Surrogate-model predictions (not first-principles results).

H-terminated diamond(001)–HfRh3 interface by ML-r²SCAN → interfacial energy per unit area (γ_int) 2.19 J m⁻²